{"compound": "(2 2 1) tetragonal Ta2Pd2In surface", "space_group": "P4/mbm", "method": "ML-DFT (r2SCAN)", "isotropic part of the surface stress tensor (positive for tension) [N/m]": 2.15}
{"compound": "DyIn6Ge6", "space_group": "P6/mmm", "system": "(10-11) surface", "method": "ML-DFT (r2SCAN)", "isotropic part of the surface stress tensor (positive for tension) [N/m]": 0.89}
{"compound": "(10-11) rhombohedral Ti5C4N surface", "space_group": "R-3m", "method": "ML-DFT (r2SCAN)", "isotropic part of the surface stress tensor (positive for tension) [N/m]": -1.24}
{"compound": "(1 1 3) tetragonal ordered Ba0.5Sr0.5O2 surface", "space_group": "P4/mmm", "method": "ML-DFT (r2SCAN)", "isotropic part of the surface stress tensor (positive for tension) [N/m]": 1.08}
{"compound": "(0 1 0) monoclinic Li3Zr14N3O8 surface", "space_group": "Cc", "method": "ML-DFT (r2SCAN)", "isotropic part of the surface stress tensor (positive for tension) [N/m]": 1.20}
{"compound": "NaYS2", "space_group": "R-3m", "system": "(0001) surface", "method": "ML-DFT (r2SCAN)", "isotropic part of the surface stress tensor (positive for tension) [N/m]": -0.60}
{"compound": "DyCuSi", "space_group": "P63/mmc", "system": "(0001) surface", "method": "ML-DFT (r2SCAN)", "isotropic part of the surface stress tensor (positive for tension) [N/m]": 0.10}
{"compound": "(1 0 1) tetragonal Al2TeS4 surface", "space_group": "I4/m", "method": "ML-r²SCAN+rVV10", "isotropic part of the surface stress tensor (positive for tension) [N/m]": -0.19}
{"compound": "LaCuAg", "space_group": "Pnma", "system": "(100) surface", "method": "ML-DFT (r2SCAN)", "isotropic part of the surface stress tensor (positive for tension) [N/m]": 0.75}
{"compound": "(1 0 0) orthorhombic La6AlO6N3 surface", "space_group": "Cmcm", "method": "ML-DFT (r2SCAN)", "isotropic part of the surface stress tensor (positive for tension) [N/m]": 0.50}
{"compound": "AgAlSe2", "space_group": "P3m1", "system": "(10-12) surface", "method": "ML-r²SCAN+rVV10", "isotropic part of the surface stress tensor (positive for tension) [N/m]": 0.74}
{"compound": "(10-11) rhombohedral MgZrH6 surface", "space_group": "R-3", "method": "ML-DFT (r2SCAN)", "isotropic part of the surface stress tensor (positive for tension) [N/m]": 0.34}
{"compound": "(0 1 0) orthorhombic LaMg2Co surface", "space_group": "Cmcm", "method": "ML-DFT (r2SCAN)", "isotropic part of the surface stress tensor (positive for tension) [N/m]": 0.69}
{"compound": "(1 1 0) orthorhombic Ca2MnInO5 surface", "space_group": "Ima2", "method": "ML-DFT (r2SCAN)", "isotropic part of the surface stress tensor (positive for tension) [N/m]": 0.56}
{"compound": "(0 0 1) orthorhombic GaFeO4 surface", "space_group": "Cmcm", "method": "ML-r²SCAN+U", "isotropic part of the surface stress tensor (positive for tension) [N/m]": 0.20}
{"compound": "(1 0 2) tetragonal Cu2AuGaTe4 surface", "space_group": "I-42m", "method": "ML-r²SCAN+rVV10", "isotropic part of the surface stress tensor (positive for tension) [N/m]": 0.51}